Surrogate-model predictions

compound; method; remark; ideal work of separation [J/m2]
Y2C(0001)/AlPO4(0001); ML-estimated r2SCAN+rVV10; this method failed a lab check: work of separation; 2.38
V3Ge(110)/Ca3SiO(100); ML-estimated r2SCAN+rVV10; this method failed a lab check: work of separation; 2.12
ZrMo2(111)/Ca(100); ML-estimated r2SCAN+rVV10; -; 2.25
CoGa(110)/ThP(100); ML-estimated r2SCAN+rVV10; -; 2.18
P-6m2 NbN(10-10) on Fd-3m ZnGa2O4(100); ML-estimated r2SCAN+rVV10; this method failed a lab check: work of separation; 1.54
Cmcm ZrGe2(010) on P-421c Pd4S(100); ML-estimated r2SCAN+rVV10; -; 3.88
VRh3(100)/NiSi2(111); ML-estimated r2SCAN+rVV10; -; 4.19
TiAl(001)/FeSi(100); ML-estimated r2SCAN+rVV10; this method failed a lab check: work of separation; 5.06
NiB(110)/Cu(110); ML-estimated r2SCAN+rVV10; -; 3.04
Ru(0001)/MgB-terminated aluminium diboride-structured MgB2(10−14); ML-estimated r2SCAN+rVV10; this method has passed no lab check, and failed one on pairs that react; 3.57
P4/nmm LaCuOSe(100) on Pnma Sb2Se3(101); ML-estimated r2SCAN+rVV10; -; 0.55
Cu3Sn(100)/TiRe(110); ML-estimated r2SCAN+rVV10; -; 3.6
Pt(111)/ScSi(001); ML-estimated r2SCAN+rVV10; -; 4.52
TaSe3(10-2)/ThNi2(0001); ML-estimated r2SCAN+rVV10; -; 2.08
Zn(0001)/Co-terminated FeSi-structured CoSi(111); ML-estimated r2SCAN+rVV10; this method has passed no lab check, and failed one on pairs that react; 2.05
Ba2Nb5O9(001)/Ti3Al(0001); ML-estimated r2SCAN+rVV10; -; 2.27
Nb(110)/CrB-structured VB(111); ML-estimated r2SCAN+rVV10; this method has passed no lab check, and failed one on pairs that react; 4.73
P42/mnm IrO2(100) on Fm-3m PrN(100); ML-estimated r2SCAN+rVV10; this method failed a lab check: work of separation; 2.46
AuSn(10-10)/Y2Si2O7(010); ML-estimated r2SCAN+rVV10; this method failed a lab check: work of separation; 0.83
MgO2H2(0001)/cubic GeTe(111); ML-estimated r2SCAN+rVV10; -; 0.24
Bi(0001)/rock salt-structured NbC(110); ML-estimated r2SCAN+rVV10; this method has passed no lab check, and failed one on pairs that react; 1.24
TiSi2(001) [Cmcm]/Li2CN2(100); ML-estimated r2SCAN+rVV10; this method failed a lab check: work of separation; 0.44
Pm-3m Sc3InN(110) on Pnma GeSe(100); ML-estimated r2SCAN+rVV10; this method failed a lab check: work of separation; 1.71
P63/mmc Ta4AlC3(0001) on Pm-3m NdCd(111); ML-estimated r2SCAN+rVV10; -; 3.14
Pt(100)/trigonal La2O3(0001); ML-estimated r2SCAN+rVV10; this method failed a lab check: work of separation; 1.55
Fm-3m YB12(110) on Fm-3m RbI(100); ML-estimated r2SCAN+rVV10; this method failed a lab check: work of separation; 0.52
P63/mmc Re(10-10) on Ccce AuSn4(010); ML-estimated r2SCAN+rVV10; -; 2.67
LaBi(100)/Th(110); ML-estimated r2SCAN+rVV10; -; 1.38
I4/mmm Hf3Te2(001) on Pnma Pt2Ge3(100); ML-estimated r2SCAN+rVV10; -; 0.9
Y(0001) on LaPO4(010) (monazite structure); ML-estimated r2SCAN+rVV10; this method failed a lab check: a work of adhesion's change between two substrates; 0.98
AcH2(111)/Dy2O2Te(101); ML-estimated r2SCAN+rVV10; this method failed a lab check: work of separation; 1.19
Xe(110)/AgInSe2(110); ML-estimated r2SCAN+rVV10; -; 0.22